Compound	Symmetry	System	Functional	Remark	Result
PrMg2(100) contact on GaSb(100), coincidence cell 2	-	-	ML-r²SCAN+rVV10 with HSE06 band edges	this method failed a lab check; 4f levels left out	electron barrier 0.39 eV
SmTmCO5	P-1, triclinic	at 300 K	ML-r²SCAN	-	isotopically pure lattice thermal conductivity 3.10 W/(m K)
CaZrAl8Pt2	C2/c, monoclinic	-	ML-r²SCAN	-	bulk modulus 111 GPa
interface between crystalline WAlC2 and HfSiO4	-	-	ML-r²SCAN	a learned potential made the glass	unrelaxed work of separation 1.29 J/m²
amorphous Co65Zr15Fe20	-	-	ML-r²SCAN	a learned potential made the glass	formation energy -0.01 eV/atom
ZnSeO3	C2/m, monoclinic	oxygen vacancy diffusion, ion charge: -2, path: the easiest	ML-r²SCAN on a learned potential's paths	-	migration barrier 0.58 eV
MgCl2(0001) grown on AgInTe2(110)	-	-	ML-r²SCAN+rVV10 with HSE06 band edges	-	valence offset (film less substrate) -3.68 eV
Ga	C2/m, monoclinic	silver dissolved at low concentration	ML-r²SCAN+rVV10	-	heat of solution from its element 0.46 eV
N impurity in Ni at T = 400 K	-	-	ML-r²SCAN	-	free energy of segregation to grain boundaries -0.93 eV
Pb(001)/Si3N4(10−10) (α-silicon nitride type) interface	-	-	ML-r²SCAN+rVV10	this method failed a lab check	work of separation 1.07 J/m²
Li2Mg2NdYF12(20-21)	P3, trigonal	-	ML-r²SCAN	-	surface energy 0.83 J/m²
Rh8Zn	I4/mmm	-	ML-r²SCAN	-	energy of formation -0.05 eV per atom
Al	P63/mmc	dilute Sb solute	ML-r²SCAN	-	heat of solution from its element 1.34 eV
MgGaCo2AsP(11-1)	Cm, monoclinic	-	ML-r²SCAN	-	surface energy 1.10 J/m²
IrO2(101) contact on MgAl2O4(110), coincidence cell 2	-	-	ML-r²SCAN+rVV10 with HSE06 band edges	this method failed a lab check	electron barrier 4.39 eV
La2Ni3Si5	Ibam, orthorhombic	-	ML-r²SCAN	-	plasma frequency 3.17 eV
Cr5Sn5F26	Pmmm, orthorhombic	-	ML-r²SCAN+U	-	hole mass 10.5 m_e
amorphous Sb53Mg47 oxynitride with 36% N	-	-	ML-HSE06	a learned potential made the glass	predicted gap with tail states 2.83 eV
Sc3Ir4Ga2	P-3m1, trigonal	-	ML-r²SCAN	-	bulk modulus 182 GPa
Mo(110)/wurtzite-type GaN(11−20) interface	-	-	ML-r²SCAN+rVV10 with HSE06 band edges	-	electron barrier 1.01 eV
amorphous Ge38Se62 (at.%)	-	-	an ML model of a learned potential	-	density 4.27 g/cm³
Ni(111)/rhombohedral MoB2-type MoB2(10−14) interface	-	-	ML-r²SCAN+rVV10	this method failed a lab check	work of separation 4.02 J/m²
ZnV3Ta2(PO4)6	Cmm2	-	ML-r²SCAN+U	-	hole mass 30.5 m_e
SrRuSb	P4/nmm	-	ML-r²SCAN+rVV10	-	plasma frequency 2.79 eV
Nb2CuSi2	P4/mbm, tetragonal	-	ML-r²SCAN+rVV10	-	shear modulus 98 GPa
C28H26CuN4O10	P-1	-	ML-r²SCAN+rVV10	-	bulk modulus 18.1 GPa
Mg9TiMn3Fe3Te24	Pm, monoclinic	-	ML-HSE06	-	predicted band gap 0.00 eV
Pb0.5Sr0.5SnO3/Y0.5La0.5ScO3 heterojunction, strained to BaHf0.25Sn0.75O3 (001)	-	-	an ML model of a dielectric-dependent hybrid with spin–orbit coupling	this method failed a lab check	hole barrier from the first layer into the second 0.31 eV
P42/mnm MgF2(110) on Fm-3m Cu(111), fit 4	-	-	ML-r²SCAN+rVV10	this method failed a lab check	work of separation 0.66 J/m²
Al0.75In0.25P/Ge heterojunction, strained to GaAs (001)	-	-	ML-HSE06 with spin–orbit coupling	this method failed a lab check	electron barrier from the first layer into the second 0.13 eV
Zr2As2Te	P4/nmm, tetragonal	-	ML-r²SCAN+rVV10	-	shear modulus 41.4 GPa
Ti4NbNi	P4/mmm, tetragonal	-	ML-r²SCAN, quasi-harmonic to first order	-	mean linear thermal expansion at 300 K by r2SCAN 8.8 10⁻⁶/K